Rough figures, taken from calculations and perturbed at random

A defect pair of an O self-interstitial and an O self-interstitial (O(i)–O(i)) in bixbyite yttrium oxide was studied in approximate HSE06, where its pairing energy (O(i)^{•} + O(i)^{•} → (O(i)–O(i))^{••}, positive if bound) equals -0.15 eV.
Al interstitial migration in zircon-type ZrSiO4 in I4_1/amd, #141 (charge state +3) was studied in approximate HSE06, where its migration barrier Em in the [0 0 1] direction equals 0.51 eV.
Within approximate HSE06, a defect pair of Ge substituting for Al and Hf substituting for Al (GeAl–HfAl) in AlN (aluminum nitride) is found to have a pairing energy (neutral defects, positive if bound) of 1.99 eV.
Within approximate HSE06, a defect pair of K substituting for Sn and Na substituting for Sn (KSn–NaSn) in α-tin monoxide is found to have a pairing energy (K(Sn)′ + Na(Sn)′ → (K(Sn)–Na(Sn))′′, positive if bound) of -0.83 eV.
Within approximate HSE06, N interstitial migration in wurtzite beryllium oxide in P6_3mc, #186 (charge state -1) is found to have an Em (3D) of 1.75 eV.
A defect pair of La substituting for Hf and the F interstitial (La(Hf)–F(i)) in monoclinic hafnium oxide in P2_1/c, #14 was studied in approximate HSE06 (remark: the host may rearrange around La_Hf–F_i(+1); a lower state of La_Hf–F_i(+1) may be missing; F_i(+1) can rearrange into a lower defect; F_i can rearrange into a lower defect), where its pairing energy (La(Hf)^{×} + F(i)^{•} → (La(Hf)–F(i))^{•}, positive if bound) equals 2.34 eV.
A defect pair of Mn substituting for Ga and S substituting for N (MnGa–SN) in GaN (gallium nitride) was studied in approximate HSE06, where its (2+/+) charge transition level above the VBM equals 0.54 eV.
A defect pair of In substituting for Ga and the H interstitial (In(Ga)–H(i)) in GaAs (gallium arsenide) was studied in approximate HSE06, where its pairing energy (neutral defects, positive if bound) equals -0.53 eV.
A defect pair of La substituting for Zr and Ti substituting for Hf (LaZr–TiHf) in HfZrO4 (HZO) in Pc, #7 (an ordered alloy) was studied in approximate HSE06, where its pairing energy (La(Zr)′ + Ti(Hf)′ → (La(Zr)–Ti(Hf))′′, positive if bound) equals 0.32 eV.
A defect pair of Al substituting for Ga and a vacancy on the Ga sublattice (AlGa–VGa) in beta-gallium oxide was studied in approximate HSE06 (remark: Al_Ga–v_Ga can rearrange into a lower defect; v_Ga can rearrange into a lower defect), where its pairing energy (Al(Ga)^{×} + V(Ga)^{×} → (Al(Ga)–V(Ga))^{×}, positive if bound) equals -0.27 eV.
P on Si's site next to a vacancy of Si in HfSiO4 in I41/amd was studied in approximate HSE06 (remark: P_Si–v_Si can rearrange into a lower defect; v_Si(0) can rearrange into a lower defect; v_Si can rearrange into a lower defect), where its pairing energy (neutral defects, positive if bound) equals 4.32 eV.
Hf on La's site next to a vacancy of La in hexagonal La2O3 in P-3m1 was studied in approximate HSE06 (remark: a level of Hf_La(0) may be missing), where its pairing energy (Hf(La)^{×} + V(La)′′′ → (Hf(La)–V(La))′′′, positive if bound) equals 0.3 eV.